Estimates, from a fitted model

# ML-estimated energy gap [electron-volts]; ML-estimated bulk modulus [gigapascals]; ML-estimated melting point [kelvin]
Ba₃V₂(SO₄)₄: 2.58, 48.4, 1226
LiGaC4O8: 4.29, 40.9, 757
Sr₃Bi₄O₃F₁₂: 4.19, 59, 1113
SrFePO: 0.38, 82, 1622
Sc₃SbS₆: 1.60, 56, 1470
cubic Yb₀.₀₆Gd₁.₉₄O₃ (I2₁3, cubic): 5.53, 135, 2466
Cs₀.₉K₀.₁Se₄Ag: 1.68, 16.1, 741
CsSe: 2.04, 13.7, 890
Ba₅Sn₂P₆: 0.89, 41.6, 1428
Li₂Hf₀.₇Pt₀.₃TeO₆: 2.96, 124, 1486
AgSn₀.₁₉Sb₀.₈₁Se₂: 0.80, 47.3, 875
KSnP: 1.06, 33.2, 953
ZnBi(PSe₃)₂: 1.39, 32.8, 860
trigonal Pt₀.₉Br₀.₁Se₂ (P-3m1, trigonal): 0.99, 47.2, 1170
Cu₂Zn₀.₈Cd₀.₂SnS₄: 1.47, 70, 1252
K₀.₉₄Na₀.₀₆I: 5.89, 12.4, 891